ML estimates for known or invented materials (not calculations).

| Crystal | Space group | Case | Method | Remark | Result |
|---|---|---|---|---|---|
| GaAs (001) contacted by RhSn | - | - | ML-r²SCAN | - | interfacial energy 0.95 J/m^2 |
| H21C14Se7N6O6 | P21 | - | ML-r²SCAN+rVV10 | - | shear modulus G 7.4 GPa |
| amorphous TeAlOxNy (Te:Al = 84:16, O:N = 68:32) | - | - | an ML model of a learned potential | - | mass density (ρ) 4.58 g/cm3 |
| tetragonal ordered MgSn0.5Si0.5P2 | I-4, no. 82 | Sb on the Sn site | ML-DD-RSH-CAM | further charges may be stable | charge-state transition level (+1/0) referenced to the VBM 1.93 eV |
| CuRe in contact with a-SiO2 | - | - | ML-r²SCAN | a learned potential made the glass; this method failed a lab check | EWF 4.04 eV |
| FeIr4 | I4/m | (321) surface | ML-r²SCAN | - | specific surface energy 2.86 J/m^2 |
| Si0.25Ge0.75/Si0.46875Ge0.40625Sn0.125 on GaAs(001) | - | - | ML-HSE06 + spin-orbit coupling | this method failed a lab check | Ev(Si0.25Ge0.75) - Ev(Si0.46875Ge0.40625Sn0.125) -0.01 eV |
| cubic VN (100) contact to SiC (110) (F-43m) | - | - | ML-r²SCAN+rVV10 with HSE06 band edges | this method failed a lab check | n-type SBH 0.76 eV |
| hexagonal Zr6CoSi2 (11-21) surface | P-62m, no. 189 | - | ML-r²SCAN | - | E_vac − EF 3.77 eV |
| rhombohedral CsMoSe6 | R-3m, no. 166 | As on the Se site | ML-HSE06 | further charges may be stable | acceptor ionization energy (0/-1) 0.85 eV |
| amorphous MgO on 4H-SiC | - | - | ML-r²SCAN with hybrid band edges | a learned potential made the glass; this method failed a lab check | conduction-edge offset (MgO relative to 4H-SiC) -0.20 eV |
| monoclinic BaCa2(O2)3 | C2/c, no. 15 | - | ML-r²SCAN | - | estimated energy band gap 3.37 eV |
| NbN (100)/1L-HfS2 junction | - | - | ML-r²SCAN+rVV10 | - | work per unit area to rigidly separate the interface 1.54 J/m^2 |
| hexagonal Na3Sr3SbAs2 | P-62m, no. 189 | - | ML-r²SCAN+rVV10 | - | E_f -1.06 eV/atom |
| stack with a mixed oxide of beryllium (50%) and vanadium (50%) between amorphous SiO2 and amorphous HfO2 at a coverage of 10.9×10¹⁴ cations/cm² | - | - | ML-r²SCAN | a learned potential made the glass; this method failed a lab check; the HfO2 is largely crystalline | threshold voltage shift -0.007 V |
| monolayer ZrNCl on TiN(110) | - | - | ML-r²SCAN+rVV10 | - | work per unit area to rigidly separate the interface 1.18 J/m^2 |